* monoclinic AgTiO(PO4) (C2/c, #15), calculated at 300 K: ML-r²SCAN τ_median of heat-conducting phonons 0.87 ps
* orthorhombic Cs4NpTi2Pb2O13 (P21212, #18), calculated at 300 K: ML-r²SCAN τ_median of heat-conducting phonons 6.4 ps
* orthorhombic rubidium sodium scandium antimonide Rb2NaScSb2 (Ibam, #72), calculated at 300 K: ML-r²SCAN+rVV10 τ_median of heat-conducting phonons 11.5 ps
* BaSrAs2O7 (Pnma), at 300 K: ML-r²SCAN τ_median of heat-conducting phonons 4.11 ps
* tetragonal cadmium tin arsenide CdSnAs2 (I-42d, #122), calculated at 300 K: ML-r²SCAN+rVV10 τ_median of heat-conducting phonons 115 ps
* cubic NiPd(CN)6 (Fm-3m, #225), calculated at 300 K: ML-r²SCAN τ_median of heat-conducting phonons 3.61 ps
* rhombohedral Ca2CrSbTe6 (R3, #146), calculated at 300 K: ML-r²SCAN+U τ_median of heat-conducting phonons 15.9 ps
* triclinic strontium cadmium lead sulfide Sr4CdPbS6 (P-1, #2), calculated at 300 K: ML-r²SCAN+rVV10 τ_median of heat-conducting phonons 7.8 ps
* orthorhombic cerium thorium oxide CeThO4 (Pmmn, #59), calculated at 300 K: ML-r²SCAN τ_median of heat-conducting phonons 6.6 ps
* monoclinic LiClO4·H2O (C2/c, #15), calculated at 300 K: ML-r²SCAN τ_median of heat-conducting phonons 2.42 ps
* Cs2Zn3S4 (Ibam), at 300 K: ML-r²SCAN τ_median of heat-conducting phonons 12.6 ps
* Y2WO6 (P42/mnm), at 300 K: ML-r²SCAN τ_median of heat-conducting phonons 8.9 ps
* tetragonal rubidium aluminum sulfide RbAlS2 (P-4m2, #115), calculated at 300 K: ML-r²SCAN τ_median of heat-conducting phonons 3.63 ps
* orthorhombic aluminum chromium oxide Al2CrO5 (Cmcm, #63), calculated at 300 K: ML-r²SCAN+U τ_median of heat-conducting phonons 7.8 ps
* AgSrZnGeSe4 (P-1), at 300 K: ML-r²SCAN+rVV10 τ_median of heat-conducting phonons 6.3 ps
* B2Pd2O5 (P42/m), at 300 K: ML-r²SCAN τ_median of heat-conducting phonons 33.4 ps
* hexagonal radium copper arsenide RaCuAs (P63/mmc, #194), calculated at 300 K: ML-r²SCAN τ_median of heat-conducting phonons 15.8 ps
* monoclinic neodymium niobium selenide NdNbSe4 (P2/c, #13), calculated at 300 K: ML-r²SCAN τ_median of heat-conducting phonons 7.8 ps
* orthorhombic calcium vanadium oxide Ca2V2O7 (Pmmn, #59), calculated at 300 K: ML-r²SCAN+U τ_median of heat-conducting phonons 4.01 ps
* orthorhombic Mn2GeS4 (Cmmm, #65), calculated at 300 K: ML-r²SCAN τ_median of heat-conducting phonons 6.3 ps
* rhombohedral Li3MoO3F3 (R3, #146), calculated at 300 K: ML-r²SCAN τ_median of heat-conducting phonons 4.05 ps
* CaPdO3 (R-3), at 300 K: ML-r²SCAN τ_median of heat-conducting phonons 14.8 ps
* Nd2TiVO6 (P21/c), at 300 K: ML-r²SCAN+U τ_median of heat-conducting phonons 17.7 ps
* triclinic barium manganese oxide Ba2MnO4 (P1, #1), calculated at 300 K: ML-r²SCAN+U τ_median of heat-conducting phonons 8.6 ps
* triclinic gadolinium nickel oxide Gd2Ni2O5 (P-1, #2), calculated at 300 K: ML-r²SCAN+U τ_median of heat-conducting phonons 11.0 ps
* orthorhombic Br2VO4 (Fdd2, #43), calculated at 300 K: ML-r²SCAN+U τ_median of heat-conducting phonons 5.3 ps
* ZnGaON (Pmc21), at 300 K: ML-r²SCAN τ_median of heat-conducting phonons 63 ps
* tetragonal B3Fe2CuO9 (I-42m, #121), calculated at 300 K: ML-r²SCAN+U τ_median of heat-conducting phonons 7.1 ps
* tetragonal zirconium gallium rhodium antimonide Zr2GaRhSb2 (I-42d, #122), calculated at 300 K: ML-r²SCAN τ_median of heat-conducting phonons 18.3 ps
* orthorhombic cobalt protactinium tin oxide CoPa2SnO8 (Cmmm, #65), calculated at 300 K: ML-r²SCAN+U τ_median of heat-conducting phonons 9.3 ps
* Nb2Co2GaSb (I-42d), at 300 K: ML-r²SCAN τ_median of heat-conducting phonons 17.6 ps
* cubic LaTm3Se3S3 (I213, #199), calculated at 300 K: ML-r²SCAN+rVV10 τ_median of heat-conducting phonons 19.0 ps